Output of a DFT surrogate

When melt-quenched amorphous nickel-boron (48 at.% Ni and 52 at.% B) is calculated with ML-DFT-r2SCAN (remark: a learned potential made the glass; the modulus is about 15% above a fully relaxed glass's), the Young's modulus is 187 GPa.

When melt-quenched amorphous (Sr$_{0.76}$Ca$_{0.24}$)O is calculated with ML-r²SCAN+rVV10 (remark: a learned potential made the glass), the Young's modulus is 53 GPa.

We ran ML-r²SCAN+rVV10 on melt-quenched amorphous Al-In-K-Ca-O (cation ratio Al:In:K:Ca = 33:24:23:20) (remark: a learned potential made the glass) and found that its Young's modulus is 69 GPa.

When melt-quenched amorphous C:H (17 at.% H, ρ = 2.341 g/cm³) is calculated with ML-r²SCAN+rVV10 (remark: a learned potential made the glass), the Young's modulus is 305 GPa.

When amorphous As77Mg23 oxide is calculated with ML-r²SCAN+rVV10 (remark: a learned potential made the glass), the Young's modulus is 56 GPa.

We ran ML-r²SCAN+rVV10 on melt-quenched amorphous silicon-phosphorus-hydrogen (55 at.% Si, 40 at.% P and 5 at.% H, ρ = 2.312 g/cm³) (remark: a learned potential made the glass) and found that its Young's modulus is 92 GPa.

When amorphous C57Si35H8 at 2.538 g/cm³ is calculated with ML-r²SCAN+rVV10 (remark: a learned potential made the glass), the Young's modulus is 231 GPa.

When melt-quenched amorphous Pb-doped Ta$_{2}$O$_{5}$ (12 cation % Pb) is calculated with ML-r²SCAN+rVV10 (remark: a learned potential made the glass), the Young's modulus is 79 GPa.